Estimates from a network trained on simulations for possibly hypothetical materials.

ML-r2SCAN meta-GGA gives LaY3Mn2Sb2O14 (P21) (remark: without LO-TO splitting) a highest phonon wavenumber at q = 0 (without LO–TO splitting) of 721 1/cm. ML-r²SCAN+rVV10 gives marcasite-type nickel diantimonide (010)/orthorhombic Gd3GaO6(110) (remark: this method failed a lab check) a work per unit area to separate the interface into two free surfaces of 0.67 J m⁻².